According to ML-r2SCAN+rVV10, Hf-terminated hafnium diboride (0001) (aluminium diboride type) with a zinc(0001) overlayer (remark: this method failed a lab check) has a Young–Dupré contact angle of 0 deg.
At the ML-r2SCAN+rVV10 and r2SCAN level, Ga2TeSe (P-6m2, #187) shows an absolute infrared intensity of the most intense band of 323 km/mol.